Neural-network predictions for known or invented materials:

CoGeF6 [R-3] by ML-r2SCAN+U → formation energy -2.60 eV/atom
Sr8Rh3TaO16 [I-4] by ML-r2SCAN → formation energy -2.51 eV/atom
PtPd3Hf4 [#6] by ML-r2SCAN → formation energy -0.82 eV/atom
LaTa2Ir2 [P31m] by ML-r2SCAN → formation energy -0.63 eV/atom
WPt3 [#127] by ML-r2SCAN → formation energy -0.20 eV/atom
Cu3Sc2 [#43] by ML-r2SCAN → formation energy -0.21 eV/atom
ScCa2KF8 [#119] by ML-r2SCAN → formation energy -3.92 eV/atom
CrBaO3 [#11] by ML-r2SCAN+U → formation energy -2.63 eV/atom
TaTiSr2O6 [#123] by ML-r2SCAN+U → formation energy -3.41 eV/atom
Sc2NbN3 [Pnma] by ML-r2SCAN → formation energy -1.90 eV/atom
Ti2Zr5Si3N10 [#12] by ML-r2SCAN → formation energy -1.54 eV/atom
RuTi9Zr6Se32 [#12] by ML-r2SCANh → formation energy -1.35 eV/atom
Ba4Pb3TiS12 [Im-3m] by ML-HSE06 → formation energy -1.21 eV/atom
ErOCl [#166] by ML-r2SCAN → formation energy -3.46 eV/atom
BSeF [R-3m] by ML-r2SCAN → formation energy -1.35 eV/atom
Ce18TeAs4O41 [#148] by ML-r2SCAN+U → formation energy -3.24 eV/atom